junction between AlAs1−xSbx (x = 0.125) and In0.375Al0.5Ga0.125Sb on a (001) In0.125Al0.875Sb substrate
functional: ML-HSE06 + spin-orbit coupling
remark: this method failed a lab check
conduction band lineup (In0.375Al0.5Ga0.125Sb measured from AlAs0.875Sb0.125): 0.6 eV

junction between Al0.25Ga0.75As0.5Sb0.5 and MgSe1−xTex (x = 0.0625) on a (001) InP substrate
functional: ML-HSE06 + spin-orbit coupling
remark: this method failed a lab check
conduction band lineup (MgSe0.9375Te0.0625 measured from Al0.25Ga0.75As0.5Sb0.5): 0.2 eV

In0.125Ga0.875Sb/In0.25Al0.375Ga0.375As0.0625Sb0.9375 on Al0.0625Ga0.9375Sb(001)
functional: ML-HSE06 + spin-orbit coupling
remark: this method failed a lab check
conduction band lineup (In0.25Al0.375Ga0.375As0.0625Sb0.9375 measured from In0.125Ga0.875Sb): 0.3 eV

junction between Si1−xGex (x = 0.03125) and Si1−xGex (x = 0.65625) on a (001) Si substrate
functional: ML-HSE06 + spin-orbit coupling
remark: this method failed a lab check
conduction band lineup (Si0.34375Ge0.65625 measured from Si0.96875Ge0.03125): 0.2 eV